Surrogate-model predictions.

At the ML-DFT-r2SCAN level, orthorhombic Nb2VW3Mo6 (space group Immm) shows a reflectance (650 nm) of 60.1 %.